Estimated by a model fitted to DFT

At the ML-predicted r²SCAN+rVV10 level, Be(0001) on Ta2Si(112) (CuAl2 structure) (remark: this method has passed no lab check, and failed one on pairs that react) shows a work of separation of 3.3 J/m2.